Learned estimates of DFT results for materials that may not exist (not calculations).

Task: estimate the ML-r2SCAN with HSE06 band edges result for nitrogen incorporated on the oxygen sublattice in beta-beryllium oxide (in the growth limit that most favours this defect) (remark: further charges may be stable).
Answer: defect formation energy E^f for a mid-gap Fermi level 0.91 eV

Q: What does ML-r²SCAN give for Pd3Pb on c-BN(001)?
A: The interfacial energy σ is 4.88 J/m².

Q: What does ML-r²SCAN give for BaNb3Zn3Rh2W12 in P1?
A: The predicted band-gap energy is 0.00 eV.

Task: estimate the ML-r2SCAN with HSE06's shift result for amorphous Zr59Hf23La18 oxide (remark: a learned potential made the glass; this method failed a lab check).
Answer: predicted Eg (Tauc) 5.21 eV